Formula, Space group, Functional, Bulk elastic modulus [GPa]
ScIn2Ir3Pt6, Cmc21, ML-DFT (r2SCAN), 229
InMo3N5, P3m1, ML-DFT (r2SCAN), 161
MgW6Sc12, R3, ML-DFT (PBEsol), 91
ScSb3Te6, C2/m, ML-r2SCAN+rVV10, 28.5